Values estimated by a neural network for real and hypothetical materials

Q: What does ML-r²SCAN+rVV10 give for a film of hexagonal MoS₂ (0001) on AgAlS₂ (110) (remark: this method failed a lab check)?
A: The work of interfacial separation is 0.2 J m-2.

Q: What does ML-DFT (LDA) give for RuSrSi in Cmmm?
A: The G is 31 GPa.

Q: What does ML-DFT (r2SCAN) give for V and Hf on each other's sites in Hf3VN in Cmcm (charge: 0)?
A: The formation energy of a close antisite pair is 1.9 eV.

Task: estimate the ML-DFT (r2SCAN) result for the Cu₁₆GaMg₃Y₂(100) surface in C2/m.
Answer: E_vac − EF 3.9 eV

Task: estimate the ML-r²SCAN+rVV10 result for the (110) surface of CdTiN2 in I-42d.
Answer: ionization energy 4.7 eV

Task: estimate the ML-DFT (r2SCAN) result for the neutral zirconium vacancy (Vac_{Zr}) in V₃Zr₂Y₁₀N₉ in Amm2 (Zr-rich conditions).
Answer: formation enthalpy 3.8 eV

Task: estimate the ML-DFT (r2SCAN) result for Ca2Ba4PdZn4Si29 in I-4.
Answer: bulk modulus 76 GPa

Q: What does ML-DFT (r2SCAN) give for CeLu₂B₂Ru₄ in P6/mmm?
A: The bulk resistivity at room temperature is 56 μΩ cm.

Task: estimate the ML-r²SCAN+rVV10 with HSE06 band edges result for NdTe (100)/cubic ZnS (110) (remark: this method failed a lab check; 4f levels left out).
Answer: Schottky barrier height for electrons 0.9 eV

Task: estimate the ML-DFT (r2SCAN) result for Mn7Be6GaN5 in R-3m.
Answer: Drude plasma frequency 2.2 eV

Task: estimate the ML-r²SCAN+rVV10 result for glassy Si₃₁As₂₆S₄₃ (remark: a learned potential made the glass).
Answer: Young modulus 19 GPa

Task: estimate the ML-DFT (r2SCAN) result for C₁₈H₁₉NO₂ in P1̄.
Answer: ε_elec from r2SCAN 2.9

Q: What does ML-r²SCAN+rVV10 give for Sr3Eu2Sc6P2O20 in Pnma?
A: The electron effective mass is 25 m_e.

Q: What does ML-DFT (r2SCAN) give for TiEu₄Sb₃N₁₂ in Cmmm?
A: The bulk modulus is 142 GPa.

Q: What does ML-DFT (r2SCAN) give for Na and Sc on each other's sites in NaSc(SO4)2 in C2/m (charge: 0)?
A: The formation energy of a close antisite pair is 1.7 eV.

Task: estimate the ML-r²SCAN+rVV10 result for a film of Au (110) on Bi₂TeO₅ (100) (remark: this method failed a lab check).
Answer: work of interfacial separation 0.7 J m-2

Task: estimate the ML model of a dielectric-dependent hybrid+SOC result for the PbHf₀.₅Sn₀.₅O₃/SrSnO₃ heterojunction, coherently strained to (001)-oriented SrTiO₃ (remark: this method failed a lab check).
Answer: Ec(second layer) - Ec(first layer) 0.1 eV

Q: What does ML-r²SCAN, quasi-harmonic to first order give for MoSn₃Cu₅Al in P4̄m2?
A: The r²SCAN orientation-averaged coefficient of linear thermal expansion at 300 K is 14 ×10⁻⁶ K⁻¹.

Task: estimate the ML-DFT (r2SCAN) result for the (01-12) surface of Sr5YIn3Si3 in R-3m.
Answer: γ_surf 0.6 J m-2

Task: estimate the ML-DFT (r2SCAN) result for Ni alloyed with Mg (T = 650 K).
Answer: Gibbs free energy of grain boundary segregation -0.6 eV

Task: estimate the ML-DFT (r2SCAN) result for the neutral carbon vacancy (Vac_{C}) in V₄Sc₃TbC₈ in P3m1 (C-rich conditions).
Answer: formation enthalpy 0.0 eV

Task: estimate the ML-DFT (r2SCAN) result for Si2Hg2S3O3 in P63/mmc.
Answer: G 13 GPa

Q: What does ML-hybrid DFT (HSE06) give for LiPH₂Se₂ in C2/m?
A: The predicted bandgap energy is 2.6 eV.

Task: estimate the ML-DFT (r2SCAN) result for the NiWNb₂C₃(113) surface in Cmcm.
Answer: E_vac − EF 4.1 eV

Task: estimate the ML-r²SCAN with hybrid band edges result for amorphous Zr0.8Mg0.2O1.8 on monolayer WS2 (remark: a learned potential made the glass; this method failed a lab check).
Answer: Ec(insulator) - Ec(semiconductor) 1.8 eV

Q: What does ML-PBEsol+SOC give for Ga₂Hg₂Ca in I4/mmm?
A: The bulk resistivity at room temperature is 19 μΩ cm.

Task: estimate the ML-DFT (r2SCAN) result for amorphous La52Te41Y7 oxide (remark: a learned potential made the glass).
Answer: static dielectric constant 19

Task: estimate the ML-DFT (r2SCAN) result for an amorphous SiO₂/HfO₂ stack with an oxide layer whose cations are 75% yttrium and 25% lead (remark: a learned potential made the glass; this method failed a lab check; the HfO2 is largely crystalline).
Answer: Vt shift -0.56 V

Q: What does ML-DFT (r2SCAN) give for the (001) surface of Fe4CoPtSi2 in P-4m2?
A: The E_vac − EF is 4.5 eV.

Task: estimate the ML-r²SCAN+rVV10 result for a film of PdAs₂ (110) on cubic LaAlO₃ (100), coincidence cell 3 (remark: this method failed a lab check).
Answer: work of interfacial separation 1.0 J m-2

Task: estimate the ML-r²SCAN+rVV10 result for HfDyF₇ in P2₁ (temperature: 300).
Answer: isotopically pure average lattice thermal conductivity at 300 K (r2SCAN, BTE) 1.2 W/m-K

Q: What does ML-DFT (r2SCAN) give for MgGa₂O₄ in Ama2?
A: The static relative permittivity is 8.